{"compound": "lithium copper fluoride LiCu2F5", "space_group": "Cmcm, no. 63", "method": "ML-r2SCAN", "electron effective mass [m₀]": 9}
{"compound": "BiAuSiTe3", "space_group": "C2/c", "method": "ML-r2SCAN+rVV10", "electron effective mass [m₀]": 0.3}
{"compound": "BaAg2SnS4", "space_group": "I-42m", "method": "ML-r2SCAN+rVV10", "electron effective mass [m₀]": 0.24}
{"compound": "Sn3Ge5Si2O20", "space_group": "R3, no. 146", "method": "ML-r2SCAN", "electron effective mass [m₀]": 0.4}
{"compound": "Tl2CeAg2Te4", "space_group": "C2/m", "method": "ML-r2SCAN", "electron effective mass [m₀]": 22}
{"compound": "Cs3HTe2O8", "space_group": "C2/m, no. 12", "method": "ML-r2SCAN", "electron effective mass [m₀]": 0.7}
{"compound": "Sr2Ag2ZnO2S2", "space_group": "I4/mmm", "method": "ML-r2SCAN", "electron effective mass [m₀]": 0.27}
{"compound": "KNH2SO3 (potassium sulfamate)", "space_group": "P2_1/c, no. 14", "method": "ML-r2SCAN+rVV10", "electron effective mass [m₀]": 0.5}
{"compound": "C4H3RhI2Co2", "space_group": "P2_1/c, no. 14", "method": "ML-r2SCAN+rVV10", "electron effective mass [m₀]": 4}
{"compound": "La4Lu5B13O35", "space_group": "P4/mmm, no. 123", "method": "ML-r2SCAN", "electron effective mass [m₀]": 7}
{"compound": "LuMoO4F", "space_group": "C2/m", "method": "ML-r2SCAN", "electron effective mass [m₀]": 2.0}
{"compound": "cesium aluminum hydride Cs2AlH5", "space_group": "P4/mmm, no. 123", "method": "ML-r2SCAN", "electron effective mass [m₀]": 0.5}
{"compound": "yttrium silver uranium sulfide Y2Ag2US6", "space_group": "C2/m, no. 12", "method": "ML-r2SCAN+rVV10", "electron effective mass [m₀]": 8}
{"compound": "Ti25WO53", "space_group": "C2", "method": "ML-r2SCAN+U", "electron effective mass [m₀]": 4}
{"compound": "SrZnGa2S5", "space_group": "P212121", "system": "carriers: electrons", "method": "ML-HSE06 with spin-orbit coupling where it matters, over all directions", "electron effective mass [m₀]": 0.4}
{"compound": "C6H6CuN5", "space_group": "Pmmn, no. 59", "method": "ML-r2SCAN+rVV10", "electron effective mass [m₀]": 3}
{"compound": "BP2C2F12", "space_group": "P321, no. 150", "method": "ML-r2SCAN+rVV10", "electron effective mass [m₀]": 7}
{"compound": "bismuth titanium molybdenum oxide Bi6Ti3MoO18", "space_group": "P1, no. 1", "method": "ML-r2SCAN", "electron effective mass [m₀]": 2.1}
{"compound": "C8H10MnN4Se6", "space_group": "P2_1/c, no. 14", "method": "ML-r2SCAN+rVV10", "electron effective mass [m₀]": 4}
{"compound": "NaTmP2O7", "space_group": "P2_1, no. 4", "method": "ML-r2SCAN", "electron effective mass [m₀]": 0.5}
{"compound": "CrZrTiO6", "space_group": "P42nm", "method": "ML-r2SCAN+U", "electron effective mass [m₀]": 5}
{"compound": "C10H8N6Se2Ac", "space_group": "Cmce", "method": "ML-r2SCAN+rVV10", "electron effective mass [m₀]": 4}
{"compound": "BaZnP2O7", "space_group": "P-1", "method": "ML-r2SCAN", "electron effective mass [m₀]": 0.5}
{"compound": "InH25C34O12", "space_group": "P2_1, no. 4", "method": "ML-r2SCAN", "electron effective mass [m₀]": 10}